1. Al₃In₂GaRe₉Ge₉ (P1): ML-r2SCAN imaginary dielectric function ε2 (interband only) at 0.75 eV 11.1
2. Zr₃₀Nb₂Fe₆Si₃₇ (Pmmm): ML-r2SCAN atomic volume 16.6 Å^3/atom
3. LiBa2Bi (Fm-3m): ML-r2SCAN phonon free energy Fph(50 K) 15.0 meV/atom
4. BaLaGaO₄ (P2₁/m): ML-r2SCAN Eg (r2SCAN, no SOC) 4.34 eV
5. RbSr₄As₂P (P4/mmm): ML-r2SCAN+SOC valence-band spin-splitting constant 0.0000 eV Å
6. C2H6FeBr3Te (P31m): ML-r2SCAN+rVV10 shifted to the HSE06 gap index of refraction n for 589 nm light 2.31
7. Ta₄N₅ (I4/m): ML-r2SCAN ΘD from the first moment of the phonon DOS 698 K
8. nickel diantimonide (110)/magnesium oxide (100) Schottky contact: ML-r2SCAN+rVV10 with HSE06 band edges (remark: this method failed a lab check) Schottky barrier Φp 2.20 eV
9. BaCu₂Se₂(001)/CaAgP(112̄0) (P6₃/mmc) interface, coincidence cell 2: ML-r2SCAN+rVV10 interface dipole potential 0.93 eV
10. ordered Mg₀.₅Cd₀.₅S (Pmn2₁), substitutional In impurity at the Cd site (In_Cd), optimal growth conditions for forming the defect: ML-r2SCAN+rVV10 with HSE06 band edges (remark: further charges may be stable) E_f(q = +1, EF = E_VBM) -1.93 eV
11. Pu3Se2Br (Cmmm): ML-r2SCAN+rVV10 Fermi-level density of states 0.74 per eV per atom
12. Bi₄SiSe₇ (P3̄m1): ML-r2SCAN+rVV10 valence-band separation Ev1 − Ev2 0.097 eV